# Neural-network predictions

According to ML-r²SCAN, Zr₃Au₄Sb₄ (#121) has a vibrational free energy (100 K) of 16.4 meV/atom.
According to ML-r²SCAN, CaBi₂SnO₆ (#146) has a vibrational free energy (100 K) of 50.1 meV/atom.
At the ML-r²SCAN level, Na₅Zr₂F₁₃ (#12) shows a vibrational free energy (100 K) of 45.6 meV/atom.
According to ML-r2SCAN+rVV10, RbCuCl₃ (#14) has a vibrational free energy (100 K) of 19.0 meV/atom.
According to ML-r²SCAN, LaMgAl₁₁O₁₉ (#186) has a vibrational free energy (100 K) of 88.4 meV/atom.
According to ML-r²SCAN, AgZn₂InSe₄ (#121) has a vibrational free energy (100 K) of 18.0 meV/atom.
According to ML-r²SCAN, Sc₂TaO₂Te₂ (#2) has a vibrational free energy (100 K) of 39.4 meV/atom.
At the ML-r²SCAN level, Li2CaTa2O7 (Pnma) shows a vibrational free energy (100 K) of 66.2 meV/atom.
At the ML-r2SCAN+rVV10 level, CsBi₂ (#227) shows a vibrational free energy (100 K) of -4.0 meV/atom.
At the ML-r²SCAN level, double perovskite Sr₂SmSbO₆ shows a vibrational free energy (100 K) of 54.0 meV/atom.
According to ML-r²SCAN, LaNbO₄ (#15) has a vibrational free energy (100 K) of 61.3 meV/atom.
According to ML-r²SCAN, Mg₄P₂O (#139) has a vibrational free energy (100 K) of 48.0 meV/atom.
At the ML-r2SCAN+rVV10 level, Rb₂NaVSe₄ (#70) shows a vibrational free energy (100 K) of 16.0 meV/atom.
According to ML-r2SCAN+rVV10, Sr₂Ag₂SbAs (#187) has a vibrational free energy (100 K) of 11.1 meV/atom.
According to ML-r2SCAN+rVV10, VPSe₃S (#12) has a vibrational free energy (100 K) of 34.5 meV/atom.
At the ML-r²SCAN level, Nb₅As₆P₃Rh₃ (#62) shows a vibrational free energy (100 K) of 35.3 meV/atom.
According to ML-r²SCAN, Ag2TeO3 (Cc) has a vibrational free energy (100 K) of 36.9 meV/atom.
According to ML-r2SCAN+rVV10, Cs₃RbWS₂O₄ (#148) has a vibrational free energy (100 K) of 34.7 meV/atom.
At the ML-r²SCAN level, K₃BO₃ (#14) shows a vibrational free energy (100 K) of 63.6 meV/atom.
According to ML-r2SCAN+rVV10, Si₂Te (#139) has a vibrational free energy (100 K) of 38.9 meV/atom.
At the ML-r²SCAN level, scheelite HfGeO₄ shows a vibrational free energy (100 K) of 75.0 meV/atom.
According to ML-r2SCAN+U, Ta₂MoO₆ (#162) has a vibrational free energy (100 K) of 66.1 meV/atom.
According to ML-r2SCAN+U, Ba2Fe(ScO3)2 (P-1) has a vibrational free energy (100 K) of 51.0 meV/atom.
At the ML-r2SCAN+U level, NiOsF₆ (#163) shows a vibrational free energy (100 K) of 53.6 meV/atom.
According to ML-r²SCAN, MnIrBi (#216) has a vibrational free energy (100 K) of 16.3 meV/atom.
According to ML-r2SCAN+rVV10, Ca₂YAgS₄ (#10) has a vibrational free energy (100 K) of 28.1 meV/atom.
According to ML-r2SCAN+rVV10, Sr₂BiInS₅ (#36) has a vibrational free energy (100 K) of 25.1 meV/atom.
According to ML-r²SCAN, Be2Sb2O7 (P-1) has a vibrational free energy (100 K) of 88.8 meV/atom.
At the ML-r²SCAN level, NaAg3Ru2O6 (C2/m) shows a vibrational free energy (100 K) of 54.7 meV/atom.
At the ML-r²SCAN level, Al₂Ga₃B₁₀N₁₅ (#2) shows a vibrational free energy (100 K) of 128.7 meV/atom.
According to ML-r²SCAN, Y2Be2SiO7 (P-421m) has a vibrational free energy (100 K) of 89.3 meV/atom.
At the ML-r²SCAN level, RbHTeOF4 (P21) shows a vibrational free energy (100 K) of 73.5 meV/atom.